Estimates from a network trained on simulations for real and hypothetical materials.

Crystal  Space group  System  Theory  Remark  Result
NiSi$_{2}$Sr  Cmcm  -  ML-DFT-r2SCAN  -  E$_{form}$ -0.53 eV/atom
InGa3Se5  P1  neutral Ga vacancy, Ga-rich  ML-DFT-r2SCAN  -  defect formation energy 2.85 eV
Ge$_{2}$K$_{3}$S$_{9}$SiTl$_{3}$  C2/m  neutral V$_{\mathrm{S}}$, S-rich  ML-r2SCAN+rVV10  -  defect formation energy 1.56 eV
interface of InSb with Zn$_{0.5625}$Cd$_{0.4375}$Se$_{0.625}$Te$_{0.375}$, (001) orientation, at the in-plane lattice constant of ZnTe  -  -  ML-HSE06 + spin-orbit coupling  this method failed a lab check  valence-band edge of InSb above that of Zn$_{0.5625}$Cd$_{0.4375}$Se$_{0.625}$Te$_{0.375}$ 1.34 eV
interface of InAs with Ga$_{0.875}$In$_{0.125}$Sb, (001) orientation, at the in-plane lattice constant of AlSb  -  -  ML-HSE06 + spin-orbit coupling  this method failed a lab check  valence-band edge of InAs above that of In$_{0.125}$Ga$_{0.875}$Sb -0.53 eV
Fr2KBaNi2F11  P-1  -  ML-r2SCAN+U  -  electron band mass 15.2 m_e
amorphous Hf73Al19Te8 oxide  -  -  ML-DFT-r2SCAN  a learned potential made the glass  low-frequency dielectric constant 17.2
CoIn$_{6}$O$_{12}$Zn$_{2}$  R32  -  ML-DFT-r2SCAN  -  electron band mass 0.226 m_e